compound  space group  case  theory  remark  transition level below conduction band (+1/0) [eV]
tetragonal CaC2  No. 139  P-for-C substitution  ML-r²SCAN with HSE06 band edges  further charges may be stable  0.24
tetragonal ordered In0.75Ga0.25Sb  No. 121  Mg-for-Ga substitution  ML-r²SCAN+rVV10 with HSE06 band edges  further charges may be stable  0.62
cubic ordered Mg0.75Zn0.25O  No. 215  Al-for-Mg substitution  ML-HSE06 hybrid DFT  further charges may be stable  0.09
monoclinic TiIrSn  No. 8  vacant Sn site  ML-r²SCAN with HSE06 band edges  further charges may be stable  0.73
HgCd2S3  Cc  interstitial H  ML-DD-RSH-CAM  further charges may be stable  0.05
Cd2SnSiAs4  I-4  Si vacancy  ML-HSE06 hybrid DFT  further charges may be stable  0.66
orthorhombic Sr2PN3  No. 64  Se-for-P substitution  ML-r²SCAN with HSE06 band edges  further charges may be stable  1.50
triclinic GeSb2Ag2O7F2  No. 2  vanadium-for-Sb substitution  ML-DD-RSH-CAM  further charges may be stable  1.69